Estimates for ideal, clean interfaces

{"formula": "Co2MnSi(110) [Fm-3m] with a titanium diantimonide (101) [I4/mcm] overlayer", "xc": "estimated r2SCAN+rVV10", "work of separation [J/m²]": 2.5}
{"formula": "Sr2PdO3(001) [Immm] with a silicon(110) [Fd-3m] overlayer", "xc": "estimated r2SCAN+rVV10", "work of separation [J/m²]": 1.3}
{"formula": "I4/mmm Y2BiO2(101) on Pmn21 WTe2(001)", "xc": "estimated r2SCAN+rVV10", "work of separation [J/m²]": 0.7}
{"formula": "zirconium monosilicide (010) [Cmcm] with a titanium disilicide (010) [Cmcm] overlayer", "xc": "estimated r2SCAN+rVV10", "work of separation [J/m²]": 3}
{"formula": "P4/mmm SrNb4O6(001) on Pnma Li3PO4(101)", "xc": "estimated r2SCAN+rVV10", "remark": "this method failed a lab check: work of separation", "work of separation [J/m²]": 1.2}
{"formula": "hafnium dihydride (112) [I4/mmm] with a hafnium disilicide (010) [Cmcm] overlayer", "xc": "estimated r2SCAN+rVV10", "work of separation [J/m²]": 2.7}
{"formula": "I4/mcm Nb5Si3(100) on P63/mmc Re(0001)", "xc": "estimated r2SCAN+rVV10", "work of separation [J/m²]": 4.5}
{"formula": "lithium oxide (111) [Fm-3m] with a zinc telluride (111)B [F-43m] overlayer", "xc": "estimated r2SCAN+rVV10", "work of separation [J/m²]": 0.4}
{"formula": "Ir3Si4(100) [Pnma] with a calcium(110) [Fm-3m] overlayer", "xc": "estimated r2SCAN+rVV10", "work of separation [J/m²]": 2.3}
{"formula": "R-3c Ni3C(10-14) on P43212 Y2Ge2O7(001)", "xc": "estimated r2SCAN+rVV10", "remark": "this method failed a lab check: work of separation", "work of separation [J/m²]": 1.4}
{"formula": "Pnnm InS(010) on F-43m ScPtSb(110)", "xc": "estimated r2SCAN+rVV10", "work of separation [J/m²]": 1.2}
{"formula": "P4/mcc NbTe4(100) on Im-3m Mo(110)", "xc": "estimated r2SCAN+rVV10", "work of separation [J/m²]": 2.1}